{"formula": "AlCaMnO5Sr", "sg": "C2", "xc": "ML-r2SCAN+U", "largest phonon band gap [cm^-1]": 42}
{"formula": "AsAu4Sn", "sg": "F-43m", "xc": "ML-r2SCAN meta-GGA", "solar absorptance αs (opaque) [%]": 39.8}